Machine-learning estimates, not calculations

Calculations on a cubic LaH2(110)/A15 W(110) junction with surrogate r2SCAN+rVV10 yield a work of separation of 2.22 J/m².
With surrogate r2SCAN+rVV10, we obtain for TiN(001) on calcite-type CaCO3(10−14) (remark: this method failed a lab check: a work of adhesion's change between two substrates) a work of separation of 0.77 J/m².
With surrogate r2SCAN+rVV10, we obtain for a tetragonal Sr2ZnN2(110)/tetragonal ZnSiAs2(101) junction a work of separation of 0.87 J/m².
With surrogate r2SCAN+rVV10, we obtain for a tetragonal NbP(001)/orthorhombic ScAlO3(100) junction (remark: this method failed a lab check: work of separation) a work of separation of 1.92 J/m².
With surrogate r2SCAN+rVV10, we obtain for a hexagonal MoSe2(0001)/tetragonal CsAgO(100) junction a work of separation of 0.2 J/m².
Calculations on a cubic CdS(110)/PuBr3-type DyCl3(010) junction with surrogate r2SCAN+rVV10 yield a work of separation of 0.18 J/m².
With surrogate r2SCAN+rVV10, we obtain for a tetragonal WB(001)/cubic LiCl(100) junction (remark: this method failed a lab check: work of separation) a work of separation of 0.26 J/m².
Calculations on a tetragonal CdZnTe2(112) [zincblende (110)]/rhombohedral RbNdS2(10-14) junction with surrogate r2SCAN+rVV10 yield a work of separation of 0.39 J/m².
Calculations on a face-centered cubic Pb(100)/full-Heusler Co2FeAl(111) junction with surrogate r2SCAN+rVV10 yield a work of separation of 2.44 J/m².
With surrogate r2SCAN+rVV10, we obtain for R-3m HgIn(10-14) on Pnma BaCeO3(001) (remark: this method failed a lab check: work of separation) a work of separation of 0.92 J/m².
Calculations on a tetragonal CuAl2(101)/rhombohedral Ba3Nb2O8(01-12) junction with surrogate r2SCAN+rVV10 (remark: this method failed a lab check: work of separation) yield a work of separation of 0.91 J/m².
Calculations on a cubic Laves phase YNi2(110)/sillenite-type Bi12GeO20(110) junction with surrogate r2SCAN+rVV10 (remark: this method failed a lab check: work of separation) yield a work of separation of 3.39 J/m².
With surrogate r2SCAN+rVV10, we obtain for a cubic NaF(100)/cubic CaO(100) junction a work of separation of 0.31 J/m².
With surrogate r2SCAN+rVV10, we obtain for P6222 NbSi2(0001) on P63/mmc Hf(0001) a work of separation of 4.42 J/m².
With surrogate r2SCAN+rVV10, we obtain for an orthorhombic perovskite SrNbO3(100)/cubic NaBr(110) junction (remark: this method failed a lab check: work of separation) a work of separation of 1.06 J/m².
With surrogate r2SCAN+rVV10, we obtain for a face-centered cubic Rh(110)/cubic ScS(100) junction a work of separation of 2.9 J/m².
Calculations on an anti-K2NiF4-type Ca4P2O(001)/orthorhombic AlTaO4(001) junction with surrogate r2SCAN+rVV10 yield a work of separation of 1.06 J/m².
With surrogate r2SCAN+rVV10, we obtain for a cubic KBr(110)/rhombohedral LaAlO3(10-14) junction a work of separation of 0.44 J/m².
Calculations on a bcc Cs(100)/tetragonal TaMoN(001) junction with surrogate r2SCAN+rVV10 yield a work of separation of 0.61 J/m².
With surrogate r2SCAN+rVV10, we obtain for a monoclinic MoO2(100)/MAX-phase V2GaC(0001) junction a work of separation of 3.71 J/m².
Calculations on a rhombohedral SrCN2(01-12)/tetragonal AlInP2(112) [zincblende (110)] junction with surrogate r2SCAN+rVV10 yield a work of separation of 1.13 J/m².
With surrogate r2SCAN+rVV10, we obtain for a rhombohedral Ba2NF(0001)/rhombohedral RbHoO2(10-14) junction a work of separation of 0.6 J/m².
Calculations on C2 Ni5Ge3(100) on Fm-3m NaCl(110) with surrogate r2SCAN+rVV10 (remark: this method failed a lab check: work of separation) yield a work of separation of 0.72 J/m².
Calculations on a tetragonal Hf2Si(001)/cubic ZrC(100) junction with surrogate r2SCAN+rVV10 yield a work of separation of 3.65 J/m².
Calculations on I4/mmm MoSi2(001) on P-3m1 NiTe2(0001) with surrogate r2SCAN+rVV10 yield a work of separation of 1.12 J/m².
Calculations on a hexagonal TaB2(10-11)/wolframite-type ZnWO4(010) junction with surrogate r2SCAN+rVV10 (remark: this method failed a lab check: work of separation) yield a work of separation of 0.82 J/m².
With surrogate r2SCAN+rVV10, we obtain for a hexagonal close-packed Os(0001)/orthorhombic ScGe(010) junction a work of separation of 3.35 J/m².
Calculations on La(001) on anti-CdI2-type Ta2C(0001) with surrogate r2SCAN+rVV10 (remark: this method has passed no lab check, and failed one on pairs that react) yield a work of separation of 2.95 J/m².
With surrogate r2SCAN+rVV10, we obtain for a β-Co(111)/trigonal MgI2(01-11) junction (remark: this method failed a lab check: work of separation) a work of separation of 0.86 J/m².
Calculations on a B32 LiGa(110)/cubic Fe(100) junction with surrogate r2SCAN+rVV10 yield a work of separation of 2.9 J/m².
Calculations on a TiSi2(001) (Fddd)/trigonal Tm2O2S(0001) junction with surrogate r2SCAN+rVV10 (remark: this method failed a lab check: work of separation) yield a work of separation of 1.45 J/m².
With surrogate r2SCAN+rVV10, we obtain for a hexagonal Ba4Ta2O9(0001)/rhombohedral double perovskite Ba2BiSbO6(10-11) junction a work of separation of 0.99 J/m².